ML-r²SCAN+rVV10 predicts that the (201) surface of Co7Ir16Rh in Cm has a WF of 5.21 eV.

ML-r2SCAN meta-GGA predicts that a WZn(2 1 1) slab in Pm-3m, cubic has a WF of 4.43 eV.